Q: What does ML-r²SCAN give for 87TeO2-13Ta2O5 glass (mol%) (remark: a learned potential made the glass)?
A: The predicted electronic band gap taking tail states into account is 2.51 eV.

Q: What does ML-r²SCAN give for the PbPr2O5 (031) surface in Pnma (remark: 4f levels left out)?
A: The IP is 5.84 eV.